A fitted model's guesses for materials that may not exist (not simulated directly).

[ML-r2SCAN+rVV10] orthorhombic K3AsS4 in Pnma: c-axis hole effective mass = 6.1 m0
[ML-r2SCAN] tetragonal SrPd4Tl2 in I4/mcm: volume per atom = 20.7 A^3/atom